LaGe in contact with GaN(10-10) / ML-r2SCAN with HSE06 band edges (remark: this method failed a lab check) / n-SBH: 0.95 eV
Zr2Ag in contact with Ge(110) / ML-r2SCAN with HSE06 band edges (remark: this method failed a lab check) / n-SBH: 0.57 eV
Mo3P in contact with BAs(001) / ML-r2SCAN with HSE06 band edges (remark: this method failed a lab check) / n-SBH: 1.32 eV
ZrIr2 on SiGe(001) / ML-r2SCAN with HSE06 band edges (remark: this method failed a lab check) / n-SBH: 0.57 eV
NbNi3 in contact with Si(100), with interfacial In / ML-r2SCAN with HSE06 band edges (remark: this method failed a lab check) / n-SBH: 0.52 eV
AuCu3 in contact with β-Ga2O3(001) / ML-r2SCAN with HSE06 band edges (remark: this method failed a lab check) / n-SBH: 1.34 eV
ScNiGa2 in contact with F-terminated diamond(100) / ML-r2SCAN with HSE06 band edges (remark: this method failed a lab check) / n-SBH: 0.59 eV
Zr on 3C-SiC(110) / ML-r2SCAN with HSE06 band edges (remark: this method failed a lab check) / n-SBH: 0.48 eV